Rough figures, taken from calculations and perturbed at random

monoclinic HfO2, C atom occupying an O site paired with N in place of one O atom / approximate HSE06 (remark: a level of C_O–N_O may be missing) / binding energy of the neutral pair 3.14 eV
α-Al2O3, Zn on Al's site next to a vacancy of O / approximate HSE06 / binding energy for all-neutral constituents 4.65 eV
rhombohedral LaAlO3 in R-3c, Sr on La's site next to Sr on La's site / approximate HSE06 / neutral complex dissociation energy -0.06 eV
wurtzite GaN in P63mc, O_N-O_N pair / approximate HSE06 / neutral-state association energy -0.36 eV
diamond cubic Si in Fd-3m, B on the Si site paired with a C_i interstitial / approximate HSE06 / binding energy associated with B_Si(-1) + C_i(+1) → B_Si–C_i(0) 1.96 eV
bulk 2H-WS2, substitutional N on the S site and Nb at a site normally held by W on neighbouring sites / approximate HSE06 / association energy for N_S(-1) + Nb_W(-1) → N_S–Nb_W(-2) -0.58 eV
wurtzite AlN, Sc on Al's site next to Sc on Al's site / approximate HSE06 / energy lowering upon pairing, Sc_Al(0) + Sc_Al(0) → Sc_Al–Sc_Al(0) 0.15 eV
bulk 2H-MoS2, Cl_S-P_S complex / approximate HSE06 / fixed-charge binding energy (q = -1) -0.16 eV
cubic GaAs, complex of substitutional Be on the Ga sublattice and substitutional O on the As sublattice / approximate HSE06 / pair binding energy for a Fermi level at the valence band's top 0.68 eV
monoclinic ZrO2, first-neighbour pair formed by the Mg_Zr substitutional defect and one Nb atom in place of a host Zr atom / approximate HSE06 / binding energy (positive if they attract) (Mg_Zr(-2) + Nb_Zr(+1) → Mg_Zr–Nb_Zr(-1)) 0.56 eV
α-quartz SiO2, Al on Si's site next to B on Si's site / approximate HSE06 (remark: the host may rearrange around Al_Si–B_Si(0)) / neutral binding energy 0.89 eV
rock-salt MgO, one Sc atom in place of a host Mg atom adjacent to one H atom in an interstitial position / approximate HSE06 / binding energy (attraction positive) for Sc_Mg(+1) + H_i(+1) → Sc_Mg–H_i(+2) -0.63 eV
β-Ga2O3 in C2/m, nearest-neighbour pair of a single Hf atom replacing Ga and substitutional Hf on the Ga site / approximate HSE06 / binding energy (positive if they attract) (between neutral defects) -0.04 eV
HfZrO4 in Pc, F on O's site next to Ga on Hf's site, an ordered alloy / approximate HSE06 / binding energy (attraction positive) for F_O(+1) + Ga_Hf(0) → F_O–Ga_Hf(+1) 0.37 eV
InGaZnO4 in P2/m, substitutional N on the O site immediately neighbouring substitutional Al on the Ga site, an ordered alloy / approximate HSE06 / binding energy for all-neutral constituents -0.01 eV
zinc-blende SiGe, nearest-neighbor pair of interstitial F and As on the Si site, an ordered alloy / approximate HSE06 (remark: As_Si–F_i(+2) can rearrange into a lower defect; F_i(+1) can rearrange into a lower defect; F_i can rearrange into a lower defect) / Fermi-level-dependent binding energy at the valence band's top -0.5 eV
quartz-type GeO2, Si substituting for Ge with a single Al atom replacing Ge as its nearest neighbour / approximate HSE06 / binding energy of the pair in charge state 0 -0.31 eV
bixbyite In2O3, Sn on In's site next to Zn on In's site / approximate HSE06 / E_B (neutral) 2.2 eV
bixbyite Y2O3, Hf on Y's site next to interstitial H / approximate HSE06 / binding energy (positive if they attract) (Hf_Y(+1) + H_i(+1) → Hf_Y–H_i(+2)) -0.62 eV
wurtzite ZnO, complex of F in place of one O atom and S on the O site / approximate HSE06 / binding energy at E_F = mid-gap 0.21 eV
hafnon (HfSiO4), Al-on-Si substitution with a vacancy on the O sublattice as its nearest neighbour / approximate HSE06 / Fermi-level-dependent binding energy at mid-gap 0.87 eV
3C-SiC, C atom occupying a Si site next to a vacancy on the Si site / approximate HSE06 (remark: C_Si–v_Si can rearrange into a lower defect; v_Si can rearrange into a lower defect) / fixed-charge binding energy (q = -1) 0.84 eV
wurtzite BeO in P63mc, interstitial H next to interstitial H / approximate HSE06 / binding energy at E_F = the valence band's top -0.62 eV
CaF2 in Fm-3m, vacant Ca site directly beside the O-on-F substitution / approximate HSE06 (remark: O_F–v_Ca(+1) can rearrange into a lower defect; the host may rearrange around O_F–v_Ca(+1); O_F–v_Ca can rearrange into a lower defect; the host may rearrange around O_F(+1); the host may rearrange around v_Ca(0)) / pair binding energy (O_F(+1) + v_Ca(0) → O_F–v_Ca(+1)) 3 eV